marcasite-type OsSb2 (010)/cubic InP (110) stack, lattice match 2; ML-r2SCAN+rVV10 with HSE06 band edges; barrier height for holes going from the film to the substrate 0.1 eV
ZnO (10−10) covered by Ir (111); ML-r2SCAN+rVV10 with HSE06 band edges; electron injection barrier 0.5 eV
amorphous Zn0.55Sn0.35W0.1O1.55; ML-r2SCAN+rVV10 (remark: a learned potential made the glass); mass density ρm 6.3 g/cc
H-phase Ti2AlN (0001)/trigonal Ta2C (0001); ML-r2SCAN+rVV10 (remark: this method failed a lab check); work of interfacial separation 5.7 J m-2